Estimates, from a fitted model

# ML-estimated band gap [electron-volts]; ML-estimated hardness [GPa]; ML-estimated compression modulus [GPa]
Rb4CuBi2Cl12, 2.02, 0.95, 18.0
Cu0.17Ga1.83Se2.85, 1.90, 3.20, 44.7
K2Mo1.96Ru0.04O5N8H2 (space group Pnna), 2.82, 1.54, 21.2
TeS2, 1.82, 0.96, 16.3
K6TaAgPt3S9, 1.77, 1.69, 24.8
Li4SbH, 1.77, 2.25, 28.4
tetragonal Zn4Al2Te2S5 (space group P4/mbm, tetragonal), 2.98, 2.92, 53
P3O4Cl, 5.05, 1.89, 11.4
Cs5Ta2Se4Br9, 2.10, 0.78, 11.7
Ce8As2S15, 2.11, 3.05, 63
KI3, 1.71, 0.341, 7.3
MgAg2SnS4, 2.17, 1.86, 51
Hf9AlIn2As3P12, 0.71, 7.4, 108
Co0.96Mg0.04Fe2O4, 1.70, 8.4, 180
Rb3N, 1.06, 0.59, 10.1
MnSb0.2Cr1.8O4, 2.70, 10.6, 187
BaSnHgSe4, 2.21, 1.51, 27.1
strontium nitride, 0.99, 3.45, 61
LiTa3(AuO3)4, 2.25, 7.6, 106
BiCuOS0.7Se0.3, 0.96, 1.74, 86
TlEr2Cu3S5, 1.94, 2.64, 66
CdCu2Sn0.8Ge0.2Se4, 0.97, 2.13, 60
HfSe1.8S0.2, 1.16, 2.07, 37.1
Dy1.4Y0.6O2CN2, 4.51, 6.0, 127
Al2Zn3CdTe7, 2.24, 1.99, 38.1
Yb3AgSnSe7, 1.13, 2.65, 57
Tl2Cd3Te4, 1.30, 0.81, 24.4
TbS0.8Te0.2F, 2.27, 4.45, 94
Ba2InSbS5, 2.46, 2.01, 43.4
Ba3Gd2Ti2SiO12, 3.64, 7.7, 130
B3TlNiS7, 1.74, 3.11, 31.3
MgBiClO2, 3.69, 2.93, 49.4